AgMn(TeO₃)₂ (space group Pna2₁) by ML-r²SCAN+U → maximum sphere-projected spin moment 3.7 μB